## C26H18N8O6 (101) (P-1)
ML-RPBE results
RPBE-calculated hydrogen adsorption energy ΔE_H*: -0.01 eV

## GaLiTe2 (100) (P41212)
ML-r2SCAN+rVV10 results
surface energy: 0.33 J/m2

## SrMgP3O2N5 (P21/c), O vacancy, in the growth that favours it most
ML-r2SCAN with HSE06 band edges results
remark: further charges may be stable
E_form (E_F at midgap): 1.29 eV

## BiOI (001)/AgAuF4 (101)
ML-r2SCAN+rVV10 with HSE06 band edges results
valence band offset E_v(BiOI) − E_v(AgAuF4): 0.07 eV